Calculated results with some random noise added

Task: estimate the approximate HSE06 result for the V_N defect with P occupying one N site as its nearest neighbour in wurtzite GaN (P63mc).
Answer: pair binding energy (P_N(0) + v_N(0) → P_N–v_N(0)) 0.26 eV

Task: estimate the approximate HSE06 result for the nearest-neighbour configuration of Ti at a site normally held by Si and the Cl_C substitutional defect in 4H-SiC.
Answer: binding energy at E_F = the valence band's top 1.35 eV

Q: What does approximate HSE06 give for La in place of one Hf atom next to substitutional Sr on the Hf sublattice in monoclinic HfO2 (remark: the host may rearrange around La_Hf–Sr_Hf(0); the host may rearrange around Sr_Hf(0))?
A: The charge-neutral pair binding energy is 0.21 eV.

Task: estimate the approximate HSE06 result for substitutional N on the O site immediately neighbouring F at a site normally held by O in α-Al2O3.
Answer: binding energy (positive if they attract) (F_O(+1) + N_O(0) → F_O–N_O(+1)) -0.13 eV

Task: estimate the approximate HSE06 result for an interstitial F atom paired with an interstitial H atom at nearest-neighbour distance in Si-I.
Answer: binding energy (positive if they attract) (Fermi level at the valence band's top) -0.31 eV

Task: estimate the approximate HSE06 result for the first-neighbour pair formed by the V_O defect and the F_O substitutional defect in β-Ga2O3.
Answer: binding energy in the neutral charge state 0.13 eV